# Machine-learning estimates for real and hypothetical materials (not calculations)

Compound	Space group	Functional	Cohesive energy [eV atom⁻¹]
Nb₃Fe₈Ag	R3m, No. 160	ML-DFT-r2SCAN	4.91
Cr₅Te₄S₄	C2/m, No. 12	ML-DFT-r2SCAN	3.63
TiV₂Te₆	C2/m, No. 12	ML-r2SCAN+rVV10	3.89
Ga₃Y₈Sb₃	P1̄, No. 2	ML-DFT-r2SCAN	4.45
Hf10Zr9ScPd4Pt8	I4/m	ML-DFT-r2SCAN	6.56
CeCdAsN	P4/nmm, No. 129	ML-DFT-r2SCAN	4.24
Cd2SbTe	P-6m2	ML-DFT-r2SCAN	1.94
La₄Si₂PO₈Cl	P2₁/m, No. 11	ML-r2SCAN+rVV10	6.75
Ca₂CoRh₄Sb₃	P4̄m2, No. 115	ML-DFT-r2SCAN	4.50
Al₅V₁₂Cr₁₅Rh₄	Pm3̄, No. 200	ML-DFT-r2SCAN	4.28
Li₃Y₂PuS₆	C2/m, No. 12	ML-DFT-r2SCAN	4.87
Co3PdTe8	P2/m	ML-r2SCAN+rVV10	3.48
Na₉Ag₃Rh₄O₁₂	Pnma, No. 62	ML-DFT-r2SCAN	3.85
Ni₂TlSb	C2/m, No. 12	ML-DFT-r2SCAN	3.55
InGe₂Si₄As	Pmm2, No. 25	ML-DFT-r2SCAN	3.98
Sc₄CoSb₂	I4/mcm, No. 140	ML-DFT-r2SCAN	4.45